Neural-network predictions

With ML-DFT (r2SCAN), we obtain for La2Mn4SnGe3 (P-4m2) an elastic constant (C66) of 48.7 GPa.

Calculations on Y2MgPt3Hg4 (P-4m2) with ML-DFT (r2SCAN) yield an elastic constant (C66) of 31.5 GPa.

Calculations on Lu2Mg4Ga2Cu2Se11 (No. 81) with ML-DFT (r2SCAN) yield an elastic constant (C66) of 26.9 GPa.

With ML-DFT (r2SCAN), we obtain for Zn6O3AsF2 (No. 139) an elastic constant (C66) of 36.1 GPa.